This document contains no calculations or measurements, only machine-learned estimates of what each named method would give. Some random noise has been added.

With the ML-predicted HSE06 functional, the binding energy (neutral defects, > 0 is attractive) for the Li–H complex (LiSi–HSi) in Si works out to about 2.39 eV.
[ML-predicted HSE06] The complex binding energy (neutral pair from neutral constituents, positive if bound) for a nearest-neighbor Au_Si–V_Si pair in zinc blende Si0.5Ge0.5 (F-43m, cubic, ordered alloy phase) is 1.26 eV.
Result for Pd_{i}-Au_{i} in Si-I, ML-predicted HSE06 level, association energy (neutral pair from neutral constituents, energy cost of separating the pair): 0.86 eV.
Evaluating the binding energy (neutral defects, isolated defects minus complex) for the (Pt(Si)–Bi(Si)) defect complex in zinc blende Si0.5Ge0.5 (F-43m, No. 216, ordered alloy phase) with ML-predicted HSE06 gives about 1.4 eV.
Within the ML-predicted HSE06 approximation, the stepwise interstitial binding energy for the defect in germanium (Ge) made by adding interstitial Cl to a monovacancy with three Zn substituted in its first shell (remark: all defects neutral) takes the value about 4.0 eV.
At the ML-predicted HSE06 level, the incremental binding energy (separate cluster and interstitial minus the combined complex, all neutral) for a vacancy with four Sb on neighbouring lattice sites in Si with one Mn atom in an interstitial position attached is about 1.17 eV.
For one Au atom in an interstitial position held at the vacancy-centred Bi4V cluster in diamond cubic Si (Fd3̄m) (remark: all defects neutral), ML-predicted HSE06 gives the incremental interstitial binding energy as 0.9 eV.
Modelling interstitial Cr next to interstitial Ni in zinc-blende SiGe (F-43m, an ordered alloy) with ML-predicted HSE06, one finds that the pair binding energy for neutral pair from neutral constituents (energy released on pairing) is 0.9 eV.
Q: What is the ML-predicted HSE06 binding energy (positive if they attract) (between neutral defects) for a defect pair of a substitutional Pd dopant and a substitutional Cl dopant in α-Ge? A: 2.5 eV.
According to ML-predicted HSE06, the binding energy E_b (energy released on pairing) for neutral pair from neutral constituents for an Al-for-Ge substitution paired with a vanadium-for-Ge substitution in zinc-blende Si0.5Ge0.5 (ordered alloy structure) equals 1.57 eV.
Applied to Pt on Si's site next to interstitial O in diamond cubic Si (Fd-3m), ML-predicted HSE06 gives the binding energy (energy released on pairing) for neutral defects as 0.6 eV.
